Machine-learning estimates, not calculations

HfZrO4 [Pc], Sc_Hf-Te_O complex, an ordered alloy by ML-estimated HSE06 -> stabilization energy of the pair in Sc_Hf(+1) + Te_O(+6) → Sc_Hf–Te_O(+7) 2.17 eV
rutile (TiO2), Sn on Ti's site next to interstitial N by surrogate HSE06 -> energy gain upon Sn_Ti(0) + N_i(0) → Sn_Ti–N_i(0) -0.09 eV
wurtzite AlN, As on N's site next to Ca on Al's site by ML-estimated HSE06 -> binding energy (positive if they attract) (As_N(0) + Ca_Al(-1) → As_N–Ca_Al(-1)) -0.27 eV
hexagonal La2O3, In_La-Ni_i pair by ML-HSE06 -> binding energy at E_F = mid-gap 0.52 eV